Estimates, from a fitted model

Columns: ML-estimated band gap [eV]; ML-estimated thermal conductivity [W/(m K)]; ML-estimated linear thermal expansion coefficient [10⁻⁶/K]; ML-estimated hardness [gigapascals]; ML-estimated bulk modulus [GPa]
K₀.₇₅Rb₀.₂₅Bi₃Se₅ 0.55 0.57 20.3 0.8 31.7
Cs₄HgSe₃.₇₅S₀.₂₅HO₀.₅ 1.78 0.333 28.8 0.8 15.3
AlV₀.₁Fe₀.₉O₃ 2.31 7.9 7.6 12 202
Dy₄Sn₃S₁₂ 1.54 1.13 12.3 3.3 75
Au₂S₂O₇ (Pba2) 2.85 2.15 20.1 2.6 31.1
RbCrTe₂ 0.80 1.57 17.4 1.8 34.8
Sr₂LaIO₆ (R-3) 3.51 1.19 13.6 4.6 92
Sr₂RhCN 0.84 2.40 13.4 4.5 66
Sn₀.₉Cd₀.₁Se 0.79 0.69 18.2 0.8 37.5
Al0.77In0.23As0.66Sb0.34 1.64 6.5 5.0 4.4 65
Ga₄Nd₀.₂₅Al₀.₇₅SbO₉ 4.17 2.44 7.5 8 119
Sm3.8Dy0.2SiSe4O4 (C2/m) 1.96 1.39 11.3 5.5 89
Al₀.₈₃B₀.₁₇N 5.86 10.4 4.8 19 213
GaH7C3S1.8Se0.2 (P-1) 3.91 1.91 27.4 1.4 10.0
Ga₀.₂₂In₀.₇₈Sb 0.25 6.0 5.9 3.0 48.6
Rb₂Mo₃IrO₁₂ 1.55 1.54 19.8 4.0 38.5
Rb₂BaTa₂Te₁₁ 0.81 2.44 23.4 1.3 20.5
NdInS3 1.64 1.14 12.9 2.7 76
RuGe₃As₃ 0.90 3.63 9.8 6.9 94
MgO4Te (Pnma) 3.84 9.8 8.0 7.9 128
Cd0.7Zn0.3Te 1.70 2.57 6.5 0.8 43.6
SbPbClSe2 1.41 0.54 19.0 0.64 33.6
InP₀.₇Sb₀.₃ 0.82 8.7 5.0 3.9 62
KFe₁.₈₈Mn₀.₁₂BiO₅ 1.78 2.71 11.0 4.5 84